Machine-learning estimates, not calculations

P-3m1 TiTe2(0001) on P-3m1 AgScSe2(0001) by surrogate r2SCAN+rVV10 (remark: this method failed a lab check: work of separation) -> interfacial work of separation 0.74 J/m²
P6/mmm TiB2(10-12) on Pm-3m CoAl(100) by surrogate r2SCAN+rVV10 -> interfacial work of separation 5.68 J/m²